Crystal, Symmetry, Case, Functional, Remark, Result
Sr2TmSc2SeBrO8, P-1, -, ML-HSE, -, electronic part of the relative permittivity (ε_el) 3.72
DyYMn2Fe2B2Os, P-6m2, -, ML-r²SCAN, -, formation energy per atom -0.25 eV/atom
Na2BaGd4, I4/mmm, -, ML-r²SCAN, -, formation energy per atom 0.13 eV/atom
L12 NbIr3(100) on wurtz-stannite Cu2CdSiS4(010), -, -, ML-r²SCAN+rVV10 with HSE06 band edges, this method failed a lab check, φ_Bn 1.18 eV
a-SiO2/a-HfO2 heterostructure with a ternary oxide interlayer of 75 cation% Be and 25 cation% W, -, -, ML-r²SCAN, a learned potential made the glass; this method failed a lab check; the HfO2 is largely crystalline, V_th shift 0.095 V
amorphous Si42Li31La27 oxide, -, -, ML-r²SCAN+rVV10, a learned potential made the glass, mass density (ρ) 3.89 g/cc
Ca4P6ON12, I-43m, -, ML-r²SCAN, -, bulk modulus B_0 134 GPa
VRu9Si2, P4/mmm, -, ML-r²SCAN, -, predicted E_gap 0.00 eV
Sr3MoN4, Pmn21, V_N, ML-HSE, further charges may be stable, acceptor ionization energy (-/0) 2.92 eV
CaP5, Pnnm, -, ML-r²SCAN, without LO-TO splitting, highest-frequency Γ mode without LO–TO splitting 485 cm⁻¹
Bi2Te2Se, R-3m, -, ML-HSE06+D3, -, static relative permittivity 61.5
Sm2YAu3Sb4, I-42d, -, ML-r²SCAN, -, conduction-band effective mass 0.29 m0
amorphous Se93Hf7 oxide, -, -, ML-r²SCAN, a learned potential made the glass, total dielectric constant (electronic + ionic) 10.1
TiCuHf metallic glass (atomic ratio Ti:Cu:Hf = 67:17:16), -, -, ML-r²SCAN, a learned potential made the glass, mass density (ρ) 6.97 g/cc
Cu2SiTe3, Cmc21, (010)-oriented surface, ML-r²SCAN, -, IP 4.68 eV
ScZr2N3, I4/mmm, (110)-oriented surface, ML-GGA-PBEsol, -, workfunction 2.17 eV